ML estimates for known or invented materials (not first-principles results):

compound  symmetry  method  remark  top zone-centre optical mode [cm^-1]
tetragonal Ca12SiIr3Rh4O24  I-4m2  ML-r2SCAN  without LO-TO splitting  797
Ba2Y3BiO8  C2/m  ML-r2SCAN+rVV10  without LO-TO splitting  580
monoclinic Lu2Hf2Pb4O13  C2  ML-HSE06  without LO-TO splitting  721
hexagonal LaAuO2  P63/mmc  ML-HSE06  without LO-TO splitting  679
triclinic Gd9BiO15  P-1  ML-r2SCAN  without LO-TO splitting  593
triclinic ZnInFeTe3S  P1  ML-r2SCAN+rVV10  without LO-TO splitting  324
monoclinic LaV3O6  C2/m  ML-r2SCAN+U  without LO-TO splitting  634
BaGe2As2  R-3m  ML-r2SCAN+rVV10  without LO-TO splitting  222
rhombohedral LiThO2  R-3m  ML-PBEsol+U  without LO-TO splitting  512
rhombohedral Mg3Pt4  R-3  ML-r2SCAN  without LO-TO splitting  285
hexagonal Cu6TaVTe8  P63mc  ML-r2SCAN  without LO-TO splitting  284
cubic cesium oxide  Fm-3m  ML-r2SCAN+rVV10  without LO-TO splitting  194
orthorhombic sodium orthovanadate  Pnma  ML-r2SCAN  without LO-TO splitting  903
rhombohedral Nd6WO12  R-3  ML-PBEsol+U  without LO-TO splitting  762
orthorhombic AlAsSe2S2  P222  ML-r2SCAN+rVV10  without LO-TO splitting  479
BiMn2PaO8  I-4m2  ML-r2SCAN+U  without LO-TO splitting  763